According to ML-PBEsol, Sc4Rh3Cu (P4/mmm, no. 123) has an average volume per atom of 16 A^3/atom.